Machine-learning estimates, not calculations

When α-MoGe2 (001) on top of β-TeO3 (11-20) is calculated with estimated r2SCAN+rVV10 (remark: this method failed a lab check: work of separation), the work of separation is 3.64 J/m². We ran estimated r2SCAN+rVV10 on cubic LaCd (110) on top of rhombohedral KPrTe2 (10-14) (remark: this method failed a lab check: work of separation) and found that its work of separation is 0.84 J/m². When rhodium (001) bonded to Si-terminated trivanadium silicide (111) is calculated with estimated r2SCAN+rVV10 (remark: this method has passed no lab check, and failed one on pairs that react), the work of separation is 5.69 J/m². When fcc gold (100) on top of rock-salt indium monotelluride (111) is calculated with estimated r2SCAN+rVV10, the work of separation is 1.69 J/m².